These calculated values have been blurred a little, so none is exact

compound & space group & case & functional & remark & result \\
\hline
HfZrO4 & Pc & Al on Hf's site next to a vacancy of O, an ordered alloy & approximate HSE06 hybrid DFT & the host may rearrange around Al_Hf(+1) & complex binding energy (Fermi level at the host's own trapped hole's level, isolated defects minus complex) 0.71 eV \\
wurtzite gallium(III) nitride & - & carbon–manganese defect pair (CN–MnGa) & approximate HSE06 hybrid DFT & - & complex binding energy (C_N^-1 + Mn_Ga^-1 -> (C_N-Mn_Ga)^-2, isolated defects minus complex) -0.86 eV \\